Surrogate-model predictions

Task: estimate the surrogate DFT-r2SCAN result for migration of the Na interstitial in monoclinic zirconium dioxide (P2₁/c) (monoclinic, q = +1).
Answer: migration barrier 2.36 eV

Q: What does ML-DFT-r2SCAN give for vacancy-assisted diffusion of substitutional P on O sites in orthorhombic hafnia (Pca2₁) (polar orthorhombic, q = +1)?
A: The migration barrier is 1.65 eV.

Q: What does estimated DFT-HSE06 give for migration of the C interstitial in cubic yttrium aluminum garnet (Ia3̄d) (garnet, q = -2)?
A: The migration barrier is 1.41 eV.

Q: What does estimated DFT-r2SCAN give for Ca migration by the interstitial mechanism in GeO2 (P42/mnm) (rutile, charge +2)?
A: The migration barrier is 0.45 eV.

Q: What does surrogate DFT-r2SCAN give for vacancy-assisted diffusion of substitutional Bi on Si sites in hexagonal silicon carbide (P6₃mc) (4H, q = -1)?
A: The migration barrier is 4.13 eV.

Task: estimate the ML-estimated DFT-r2SCAN result for migration of the Cr interstitial in cubic boron arsenide (F4̄3m) (zinc-blende, q = +2).
Answer: migration barrier 2.18 eV

Q: What does ML-estimated DFT-HSE06 give for migration of the Ge interstitial in cubic zinc telluride (F4̄3m) (zinc-blende, q = 0)?
A: The migration barrier is 0.61 eV.

Q: What does surrogate DFT-r2SCAN give for vacancy-assisted diffusion of substitutional Cr on Zr sites in cubic zirconium mononitride (Fm3̄m) (rock-salt)?
A: The migration barrier is 3.73 eV.

Task: estimate the surrogate DFT-HSE06 result for Br migration by the interstitial mechanism in SnO2 (P42/mnm) (rutile, charge +1).
Answer: migration barrier 0.56 eV

Q: What does ML-estimated DFT-HSE06 give for Ni migration by the interstitial mechanism in InP (F-43m) (zinc-blende, charge 0)?
A: The migration barrier is 0.71 eV.

Task: estimate the ML-predicted DFT-r2SCAN result for H migration by the interstitial mechanism in InGaZnO4 (P2/m) (ordered crystalline, charge -1).
Answer: migration barrier 0.91 eV